Estimates, from a fitted model

ML-estimated effective electron mass [m₀]
BaHg3Ga6S13: 0.244
HoS2: 0.398
Zn0.9Cd0.1Se: 0.139
Gd2SiS5: 2.69
Er2Hg3Ge3Se12: 0.188
Sb6O7: 0.64
Al6Pb5S14: 0.62
InFe2AsP2: 0.98
Sr(SmS2)2: 0.57
SrCd1.9Zn0.1P2: 0.142
Mg5Ta2SnN8: 0.67
CsPrS7Ta2: 0.58
YbSeBr: 2.13
Zn2InFeO5: 2.91
Cd1.15In1.7Sn0.1425Zr0.0075O4: 0.220
InAlSb2: 0.070
Ho4GeTe4: 0.343
SrBi2O4: 0.78
cubic Cd1.334Mn0.116In1.1Sn0.45O4 (Fd-3m, No. 227): 0.221
Ba0.73Sn0.27Te: 0.396
La2.69Ni0.31Te4: 1.01
InGa0.9Al0.1Zn2O5: 0.243
MgAs2: 0.283
Hg0.15Cd1.85Si: 0.155